crystal & method & remark & result \\
\hline
GeO$_{2}$ (100) (P4$_{2}$/mnm)/SnTe (100) (Fm$\bar{3}$m) interface, lattice match 2 & ML-r²SCAN+rVV10 with HSE06 band edges & - & valence-band offset (GeO$_{2}$ minus SnTe) -4.17 eV \\
SrMg$_{2}$N$_{2}$ (10$\bar{1}$1) (P$\bar{3}$m1)/Si (100) (Fd$\bar{3}$m) interface, lattice match 3 & ML-r²SCAN+rVV10 with HSE06 band edges & - & valence-band offset (SrMg$_{2}$N$_{2}$ minus Si) -0.93 eV \\
P4/nmm BiOBr(001) on Pm-3m BaSnO3(100), fit 2 & ML-r²SCAN+rVV10 with HSE06 band edges & - & valence-band offset (BiOBr minus BaSnO$_{3}$) -1.64 eV \\
Bi$_{2}$O$_{2}$Se (101) (I4/mmm)/InGaO$_{3}$ (0001) (P6$_{3}$/mmc) interface & ML-r²SCAN+rVV10 with HSE06 band edges & - & valence-band offset (Bi$_{2}$O$_{2}$Se minus InGaO$_{3}$) 2.49 eV \\
Fddd RuAl2(101) on Fm-3m PbS(110) & ML-r²SCAN+rVV10 with HSE06 band edges & - & valence-band offset (RuAl$_{2}$ minus PbS) 0.96 eV \\
LiF (100) (Fm$\bar{3}$m)/MgO (100) (Fm$\bar{3}$m) interface & ML-r²SCAN+rVV10 with HSE06 band edges & - & valence-band offset (LiF minus MgO) -3.50 eV \\
P31c Si3N4(10-10) on Pm-3m SrTiO3(100) & ML-r²SCAN+rVV10 with HSE06 band edges & - & valence-band offset (Si$_{3}$N$_{4}$ minus SrTiO$_{3}$) 1.21 eV \\
R3m KNO3(11-20) on P21/m TiS3(001) & ML-r²SCAN+rVV10 with HSE06 band edges & - & valence-band offset (KNO$_{3}$ minus TiS$_{3}$) -1.79 eV \\
MgTe$_{2}$ (110) (Pa$\bar{3}$)/CuGaSe$_{2}$ (110) (I$\bar{4}$2d) interface & ML-r²SCAN+rVV10 with HSE06 band edges & - & valence-band offset (MgTe$_{2}$ minus CuGaSe$_{2}$) -0.11 eV \\
P63/mmc CaIn2P2(0001) on R-3c TeO3(10-11) & ML-r²SCAN+rVV10 with HSE06 band edges & - & valence-band offset (CaIn$_{2}$P$_{2}$ minus TeO$_{3}$) 3.18 eV \\
BiVO$_{4}$ (010) (C2/c)/Ca$_{2}$PI (0001) (R$\bar{3}$m) interface, lattice match 2 & ML-r²SCAN+rVV10 with HSE06 band edges & - & valence-band offset (BiVO$_{4}$ minus Ca$_{2}$PI) -2.28 eV \\
KDyS$_{2}$ (10$\bar{1}$4) (R$\bar{3}$m)/KH (100) (Fm$\bar{3}$m) interface & ML-r²SCAN+rVV10 with HSE06 band edges & 4f levels left out & valence-band offset (KDyS$_{2}$ minus KH) 0.64 eV \\
Cu$_{2}$WS$_{4}$ (001) (I$\bar{4}$2m)/SrTiO$_{3}$ (110) (Pm$\bar{3}$m) interface & ML-r²SCAN+rVV10 with HSE06 band edges & - & valence-band offset (Cu$_{2}$WS$_{4}$ minus SrTiO$_{3}$) 0.63 eV \\
cubic Rb₂PtCl₆(111) on a tetragonal SrWO₄(001) substrate & ML-r²SCAN+rVV10 with HSE06 band edges & - & valence-band offset (Rb$_{2}$PtCl$_{6}$ minus SrWO$_{4}$) 0.36 eV \\
Ge (100) (Fd$\bar{3}$m)/KCl (100) (Fm$\bar{3}$m) interface & ML-r²SCAN+rVV10 with HSE06 band edges & - & valence-band offset (Ge minus KCl) 3.88 eV \\
Fddd Sc2S3(111) on P-3m1 La2O3(0001) & ML-r²SCAN+rVV10 with HSE06 band edges & - & valence-band offset (Sc$_{2}$S$_{3}$ minus La$_{2}$O$_{3}$) 1.05 eV \\
F-43m LiZnP(110) on I41/amd NbBO4(110) & ML-r²SCAN+rVV10 with HSE06 band edges & - & valence-band offset (LiZnP minus NbBO$_{4}$) 3.61 eV \\
R-3m TlBiS2(10-11) on Pnma LaAsTe(001) & ML-r²SCAN+rVV10 with HSE06 band edges & - & valence-band offset (TlBiS$_{2}$ minus LaAsTe) -0.53 eV \\
Bi$_{4}$Ge$_{3}$O$_{12}$ (100) (I$\bar{4}$3d)/Cs$_{2}$S (001) (Pnma) interface, lattice match 2 & ML-r²SCAN+rVV10 with HSE06 band edges & - & valence-band offset (Bi$_{4}$Ge$_{3}$O$_{12}$ minus Cs$_{2}$S) -2.02 eV \\
Cmcm NaAlF4(010) on R-3c LaAlO3(10-14) & ML-r²SCAN+rVV10 with HSE06 band edges & - & valence-band offset (NaAlF$_{4}$ minus LaAlO$_{3}$) -3.36 eV \\
Fm-3m LiF(100) on Pnnm RuP2(101) & ML-r²SCAN+rVV10 with HSE06 band edges & - & valence-band offset (LiF minus RuP$_{2}$) -4.58 eV \\
ZnGa$_{2}$S$_{4}$ (100) (I$\bar{4}$)/Ga$_{2}$O$_{3}$ (01$\bar{1}$2) (R$\bar{3}$c) interface & ML-r²SCAN+rVV10 with HSE06 band edges & - & valence-band offset (ZnGa$_{2}$S$_{4}$ minus Ga$_{2}$O$_{3}$) 1.16 eV \\
SrBi$_{2}$Ta$_{2}$O$_{9}$ (110) (Cmc2$_{1}$)/Ag$_{2}$ZnSnS$_{4}$ (001) (I$\bar{4}$2m) interface & ML-r²SCAN+rVV10 with HSE06 band edges & - & valence-band offset (SrBi$_{2}$Ta$_{2}$O$_{9}$ minus Ag$_{2}$ZnSnS$_{4}$) -2.06 eV \\
ZnAl$_{2}$Te$_{4}$ (100) (I$\bar{4}$)/CaSb$_{2}$O$_{6}$ (10$\bar{1}$2) (P$\bar{3}$1m) interface & ML-r²SCAN+rVV10 with HSE06 band edges & - & valence-band offset (ZnAl$_{2}$Te$_{4}$ minus CaSb$_{2}$O$_{6}$) 2.95 eV \\
AlGaAs$_{2}$ (100) (P$\bar{4}$m2) [zincblende (110)]/Ge (110) (Fd$\bar{3}$m) interface, lattice match 2 & ML-r²SCAN+rVV10 with HSE06 band edges & - & valence-band offset (AlGaAs$_{2}$ minus Ge) -0.97 eV \\
Cmcm InBr(010) on Pnma SrZrO3(001) & ML-r²SCAN+rVV10 with HSE06 band edges & - & valence-band offset (InBr minus SrZrO$_{3}$) 2.95 eV \\
Pnma CaSnO3(001) on C2/m AlWO4(20-1) & ML-r²SCAN+rVV10 with HSE06 band edges & - & valence-band offset (CaSnO$_{3}$ minus AlWO$_{4}$) -1.36 eV \\
Fm-3m MgS(100) on Pm-3m Ca3BiN(100) & ML-r²SCAN+rVV10 with HSE06 band edges & - & valence-band offset (MgS minus Ca$_{3}$BiN) -3.15 eV \\
I222 Ag2BaSnSe4(001) on Fd-3m La2Zr2O7(110) & ML-r²SCAN+rVV10 with HSE06 band edges & - & valence-band offset (Ag$_{2}$BaSnSe$_{4}$ minus La$_{2}$Zr$_{2}$O$_{7}$) 2.70 eV \\
BN (0001) (P6$_{3}$/mmc)/Ga$_{2}$Se$_{3}$ (010) (Cc) interface & ML-r²SCAN+rVV10 with HSE06 band edges & - & valence-band offset (BN minus Ga$_{2}$Se$_{3}$) -1.01 eV \\
MgAl$_{2}$Se$_{4}$ (0001) (R$\bar{3}$m)/Na$_{3}$P (0001) (P6$_{3}$/mmc) interface, lattice match 3 & ML-r²SCAN+rVV10 with HSE06 band edges & - & valence-band offset (MgAl$_{2}$Se$_{4}$ minus Na$_{3}$P) -1.61 eV \\
Ge$_{3}$N$_{4}$ (10$\bar{1}$0) (P31c)/Cr$_{2}$O$_{3}$ (0001) (R$\bar{3}$c) interface & ML-r²SCAN+rVV10 with HSE06 band edges & - & valence-band offset (Ge$_{3}$N$_{4}$ minus Cr$_{2}$O$_{3}$) 0.70 eV \\